Sn in the Co matrix (T = 850 K) by ML-r2SCAN meta-GGA => grain boundary segregation free energy -0.63 eV
TiSi2 (021) [Cmcm] contact on tetragonal AlGaAs2 (100) [zincblende (110)] by ML-r²SCAN+rVV10 with HSE06 band edges (remark: this method failed a lab check) => electron barrier height 0.70 eV
NaLiFe2O4 (C2/c, #15) by ML-r²SCAN+U => K0 123 GPa
Ba2Zn2B6O13 (P-6, #174), at 300 K by ML-r2SCAN meta-GGA => lattice thermal conductivity κl in the absence of isotopic disorder 2.37 W/(m K)
Imma SiB3(100) on I-42d CuGaTe2(110) by ML-r²SCAN+rVV10 with HSE06 band edges => hole barrier from the film into the substrate -0.78 eV
non-crystalline germanium-arsenic-selenium (49 at.% Ge, 23 at.% As and 28 at.% Se) by an ML model of a learned potential => mass density 4.75 g/cm^3
Cs2(N3)Br (P4/mbm, #127) by ML-r2SCAN meta-GGA => conduction-band effective mass 0.74 m₀
Na5Y4C4O16F (I-4, #82) by ML-r2SCAN meta-GGA => estimated VBM–CBM gap 5.50 eV
Bi4Ta2O11 (P-1, #2), W-for-Ta substitution (W_Ta) by ML-r²SCAN with HSE06 band edges (remark: further charges may be stable) => (0/−1) CTL above the VBM 3.38 eV
InGaTe (I4_1md, #109), neutral Te vacancy (V_Te), Te-rich by ML-r2SCAN meta-GGA => formation energy E_f 2.47 eV
1L-HfSe2/Td-WTe2 interface by ML-r²SCAN+rVV10 => Wad (unrelaxed) 0.25 J m-2
HfRu5Cu2 (P3), (11-20) surface by ML-RPBE => OOH adsorption energy (RPBE) 2.47 eV
RbAgRuCl6 (C2, #5) by ML-r²SCAN+rVV10 => K0 18.4 GPa
orthorhombic SrRuO3 (010)/monoclinic Li3TaO4 (001) by ML-r²SCAN+rVV10 (remark: this method failed a lab check) => interfacial work of separation 2.36 J m-2
two-layer Ta2PtS6 by ML-r²SCAN+rVV10 (remark: this method failed a lab check) => work of adhesion 0.342 J m-2
fcc Cu, dilute Sn solute by ML-r2SCAN meta-GGA => enthalpy of solution from the pure element 0.53 eV